Machine-learning estimates, not calculations

1. SiC (F-43m), vacancy-mediated Zn_Si (V_Si partner) in the +2 charge state, 3C: surrogate r2SCAN rate-limiting migration barrier 4.66 eV
2. monoclinic HfO2, B on Hf's site next to Ti on Hf's site: surrogate HSE06 (remark: shallow levels aren't counted) ε(-2/-3) − E_V 5.24 eV